Estimated by a model fitted to DFT

- hexagonal boron nitride, Ga_N–In_B center: estimated HSE06 binding energy Eb (neutral pair from neutral constituents, positive means attraction) 1.57 eV
- zinc-blende ZnS (F-43m), Mg on Zn's site next to O on S's site: ML-HSE06 (remark: shallow levels aren't counted) (0/+1) thermodynamic transition level below the conduction band edge 3.35 eV
- rutile germanium oxide (P42/mnm), Fe_Ge–F_i center: ML-HSE06 binding energy Eb (neutral pair from neutral constituents, positive means attraction) 0.87 eV
- 2H-WS2 (P63/mmc), Cu on W's site next to interstitial O: estimated HSE06 binding energy Eb ((Cu_W–O_i)^{-2} formed from Cu_W^{-2} + O_i^{0}, positive means attraction) 0.39 eV
- SrTiO3 (I4/mcm), Zn migration by the interstitial mechanism, tetragonal, charge 0: ML-estimated r2SCAN migration barrier 1.08 eV
- cubic Sc2O3 (Ia-3), C on Sc's site next to interstitial C: ML-predicted HSE06 binding energy Eb ((C_Sc–C_i)^{+1} formed from C_Sc^{+1} + C_i^{0}, positive means attraction) 3.27 eV
- monoclinic gallia, Ta_Ga–Li_i center: ML-estimated HSE06 binding energy Eb ((Ta_Ga–Li_i)^{+2} formed from Ta_Ga^{+1} + Li_i^{+1}, positive means attraction) -0.35 eV
- β-silicon carbide, Al-on-C substitution paired with a vanadium-on-C substitution: ML-HSE06 (remark: shallow levels aren't counted) (+1/+2) thermodynamic transition level above the valence band edge 0.72 eV
- silicon, Ag_Si–N_Si center: ML-estimated HSE06 binding energy Eb (EF = Ev + Eg/2, positive means attraction) 1.88 eV
- gallium(III) phosphide, Ta_Ga–Y_Ga center: ML-predicted HSE06 binding energy Eb (neutral pair from neutral constituents, positive means attraction) 0.15 eV
- IGZO (P2/m), Ag_In–F_i center, ordered alloy: ML-predicted HSE06 binding energy Eb ((Ag_In–F_i)^{-3} formed from Ag_In^{-2} + F_i^{-1}, positive means attraction) -0.44 eV
- zinc-blende SiGe (F-43m), Sn on Ge's site next to a vacancy of Si, an ordered alloy: estimated HSE06 binding energy Eb ((Sn_Ge–Vac_Si)^{-2} formed from Sn_Ge^{0} + Vac_Si^{-2}, positive means attraction) 0.75 eV
- α-quartz silicon dioxide, Cu_i–K_i center: ML-HSE06 (remark: shallow levels aren't counted) (−2/0) thermodynamic transition level above the valence band edge 7.54 eV
- bixbyite indium sesquioxide, Ga_In–Mn_In center: estimated HSE06 (remark: shallow levels aren't counted) (+1/+2) thermodynamic transition level above the valence band edge 0.55 eV
- germanium, interstitial C diffusion, charge state +2: surrogate r2SCAN migration barrier 0.5 eV
- beta-silicon nitride, Vac_N–Vac_N center: ML-estimated HSE06 binding energy Eb (EF = Ev + Eg/2, positive means attraction) 1.67 eV